Estimated by a model fitted to DFT

* aluminum(111) [Fm3̄m] on a RbLuO₂(0001) [R3̄m] substrate: ML-r²SCAN+rVV10 (remark: this method failed a lab check: work of separation) work of separation 0.4 J/m²